1. orthorhombic SrY$_{2}$O$_{4}$(001) on top of cubic LaAlO$_{3}$(110): ML-r2SCAN+rVV10 with HSE06 band edges valence offset (film less substrate) 0.15 eV
2. Cs7CaZnSn3H22 [P21/m]: ML-r2SCAN meta-GGA hole mass 4.6 m_e
3. Al$_{0.25}$Ga$_{0.75}$As$_{0.5}$Sb$_{0.5}$/InGaAs (In content 6.25%) interface, strained to GaAs (001): ML-HSE06 + spin-orbit coupling (remark: this method failed a lab check) hole barrier from the first layer into the second 0.51 eV
4. Ga4Ge4Te5As4 [P1], (110) surface, from the bulk band edges: ML-HSE06 hybrid DFT ionization potential 5.06 eV
5. In$_{2}$MoRh$_{4}$Ni [P4/mmm, no. 123]: ML-HSE06 hybrid DFT estimated band gap 0.00 eV
6. amorphous Hf–Nb–Si–O–N (16.8 at.% Hf, 13.1 at.% Nb, 6.6 at.% Si, 31.8 at.% O and 31.8 at.% N): ML-r2SCAN+rVV10 (remark: a learned potential made the glass) density 7.12 g/cm³
7. SnCu$_{4}$Ge(010) surface [Cmcm, no. 63]: ML-r2SCAN meta-GGA surface energy 0.86 J/m2
8. Al$_{13}$Zn$_{2}$ [P$\bar{3}$m1, no. 164]: ML-r2SCAN meta-GGA formation energy 0.03 eV/atom
9. V2ZrGaB4 [P-6m2]: ML-r2SCAN meta-GGA resistivity at 300 K 21.5 μΩ cm
10. TlNaSO$_{4}$ [P2$_{1}$/c, no. 14]: ML-r2SCAN+U estimated band gap 4.76 eV
11. Si0.46875Ge0.53125/Si0.1875Ge0.8125 on Si0.6875Ge0.3125(001): ML-HSE06 + spin-orbit coupling (remark: this method failed a lab check) electron barrier from the first layer into the second 0.11 eV
12. Ge$_{11}$SbSe$_{12}$S$_{2}$ [C2/m, no. 12]: ML-r2SCAN+rVV10 bulk modulus 33.2 GPa
13. CuCrO$_{7}$Mo$_{2}$ [P2$_{1}$/c, no. 14]: ML-r2SCAN+U (remark: without LO-TO splitting) highest zone-center phonon 843 cm-1
14. amorphous Al–Si–Sc–O (18 at.% Al, 16.2 at.% Si, 2.6 at.% Sc and 63.2 at.% O): an ML model of a learned potential density 2.58 g/cm³
15. C16H19NO3S [P1], (10-1) surface: an ML model of the study of adsorption in HSE06 (starting from r2SCAN's structures) adsorption energy of OH by HSE06 1.44 eV
16. TiLi$_{2}$Se$_{3}$ [C2/m, no. 12]: ML-r2SCAN meta-GGA estimated band gap 0.76 eV